1. amorphous Sn68Al32 oxide: ML-r2SCAN+rVV10 (remark: a learned potential made the glass) modulus of elasticity 143 GPa
2. amorphous Co87Sr13: ML-r²SCAN (remark: a learned potential made the glass; the modulus is about 15% above a fully relaxed glass's) modulus of elasticity 86 GPa
3. amorphous W35Nb16Se23Hf26: ML-r2SCAN+rVV10 (remark: a learned potential made the glass) modulus of elasticity 117 GPa
4. amorphous Mg15Te55S25Se5: ML-r2SCAN+rVV10 (remark: a learned potential made the glass) modulus of elasticity 23.0 GPa